Machine-learning estimates for real and hypothetical materials (not simulated directly).

Calculations on Cs2PtS2 (Immm) with ML-r2SCAN+rVV10 and r2SCAN yield a binding energy E_pol of a hole polaron of 53 meV.
With ML-DFT-r2SCAN, we obtain for Ba3Ca2Ti2N6 (C2/c) a binding energy E_pol of a hole polaron of 151 meV.
With ML-DFT-r2SCAN, we obtain for ScZrTaO6 (P42nm, No. 102) a binding energy E_pol of a hole polaron of 305 meV.
Calculations on Sb2Se2S (R3m) with ML-r2SCAN+rVV10 and r2SCAN yield a binding energy E_pol of a hole polaron of 18.6 meV.